Estimates for ideal, clean interfaces

Q: What does ML-predicted r²SCAN+rVV10 give for ScAlN2(010) [wurtzite (10-10)] on top of indium phosphide (110)?
A: The work of separation (WoS) is 1.2 J m-2.

Task: estimate the ML-predicted r²SCAN+rVV10 result for a platinum(001) coating on yttrium fluoride (001) (remark: this method failed a lab check: a work of adhesion's change between two substrates).
Answer: interfacial cleavage energy 0.7 J m-2

Task: estimate the ML-predicted r²SCAN+rVV10 result for zirconium monosilicide (010) on top of magnesium(10-10).
Answer: work of separation (WoS) 1.9 J m-2

Q: What does ML-predicted r²SCAN+rVV10 give for Ti5Se4(110) on top of Mo3B2(100)?
A: The work of separation (WoS) is 2.3 J m-2.

Task: estimate the ML-predicted r²SCAN+rVV10 result for ruthenium(10-11) on top of TiPtGe(110) (remark: this method failed a lab check: work of separation).
Answer: work of separation (WoS) 4.7 J m-2

Q: What does ML-predicted r²SCAN+rVV10 give for Ru5Si3(010) on top of niobium arsenide (001)?
A: The work of separation (WoS) is 4.8 J m-2.

Q: What does ML-predicted r²SCAN+rVV10 give for calcium(100) on top of copper tantalum selenide (100) (remark: this method failed a lab check: work of separation)?
A: The work of separation (WoS) is 1.7 J m-2.

Task: estimate the ML-predicted r²SCAN+rVV10 result for silicon(111) on top of cubic lead titanate (100).
Answer: work of separation (WoS) 1.7 J m-2

Q: What does ML-predicted r²SCAN+rVV10 give for Pt2Ge3(201) on top of TlErS2(0001) (remark: this method failed a lab check: work of separation)?
A: The work of separation (WoS) is 0.5 J m-2.

Q: What does ML-predicted r²SCAN+rVV10 give for P4/mmm PdHg(110) on Pm-3m VRh3(110)?
A: The work of separation (WoS) is 3 J m-2.

Task: estimate the ML-predicted r²SCAN+rVV10 result for hexagonal cobalt(10-10) on top of Ru7B3(10-10).
Answer: work of separation (WoS) 4.6 J m-2

Task: estimate the ML-predicted r²SCAN+rVV10 result for iridium(110) on top of tantalum dioxide (101).
Answer: work of separation (WoS) 3.7 J m-2

Task: estimate the ML-predicted r²SCAN+rVV10 result for P63/mmc Re(10-10) on Fm-3m Fe3Si(111).
Answer: work of separation (WoS) 4.9 J m-2

Q: What does ML-predicted r²SCAN+rVV10 give for HgCdTe2(001) [zincblende (100)] on top of thorium diselenide (100)?
A: The work of separation (WoS) is 0.3 J m-2.

Q: What does ML-predicted r²SCAN+rVV10 give for Im-3m Mo(110) on Fm-3m NaI(110) (remark: this method failed a lab check: work of separation)?
A: The work of separation (WoS) is 0.9 J m-2.

Task: estimate the ML-predicted r²SCAN+rVV10 result for zirconium monotelluride (10-10) on top of zirconium disilicide (001).
Answer: work of separation (WoS) 0.7 J m-2